Surrogate-model predictions

With estimated r2SCAN, we obtain for La on interstitial sites [+3] in bixbyite Sc2O3 a rate-limiting migration barrier of 2.33 eV.